Q: What does ML-r2SCAN meta-GGA give for Os2Si2Th [Immm, no. 71]?
A: The universal anisotropy index is 0.235.

Task: estimate the ML-r2SCAN meta-GGA result for TiV4SnO14 [P-1].
Answer: universal anisotropy index 1.38